ML-r2SCAN+rVV10 shifted to the HSE06 gap gives C<sub>6</sub>H<sub>8</sub>F<sub>5</sub>BSe (R3) a n(0) of 1.7.
ML-r2SCAN shifted to the HSE06 gap predicts that BaSnSb<sub>2</sub>S<sub>6</sub> (R-3) has a n(0) of 2.7.